{"compound": "La₃Ge₃Cu₂", "space_group": "P6̄2m", "method": "ML-DFT-r2SCAN", "predicted E_g [eV]": 0.0}